Estimates for ideal, clean interfaces

## triclinic CaGe2O5(010) with a tetragonal Y2BiO2(001) overlayer
surrogate r2SCAN+rVV10 results
remark: this method failed a lab check: work of separation
W_sep: 1.3 J/m2